{"compound": "AsCuSeTe", "space_group": "P21/c", "method": "ML-HSE", "predicted band gap [eV]": 0.9}
{"compound": "amorphous SiO2/HfO2 with a mixed-oxide dipole layer (75% Be, 25% Li)", "method": "ML-r²SCAN", "remark": "a learned potential made the glass; this method failed a lab check; the HfO2 is largely crystalline", "threshold shift [V]": -0.23}
{"compound": "junction between Ge and Al0.875In0.125P, coherently strained to (110)-oriented Si", "method": "ML-HSE06 with spin–orbit coupling", "remark": "this method failed a lab check", "electron barrier from the first layer into the second [eV]": -0.1}
{"compound": "CdH4O4V2", "space_group": "C2/c", "method": "ML-r2SCAN+D4", "shear modulus [GPa]": 31}
{"compound": "Bi8IrO15 (bismuth iridium oxide)", "space_group": "P1", "method": "ML-r²SCAN", "shear modulus [GPa]": 26}
{"compound": "CuHg2InS4 (copper mercury indium sulfide)", "space_group": "Pmn21", "system": "tin replacing indium", "method": "ML-HSE", "remark": "further charges may be stable", "transition level above valence band (+1/0) [eV]": 0.7}
{"compound": "Ti3VHf2O (titanium vanadium hafnium oxide)", "space_group": "Fd-3m", "method": "ML-GGA-PBEsol", "bulk modulus [GPa]": 145}
{"compound": "monolayer ZrSe2 on Cu3Au(111)", "method": "ML-r2SCAN+rVV10 with HSE06 band edges", "remark": "this method failed a lab check", "electron barrier [eV]": 0.2}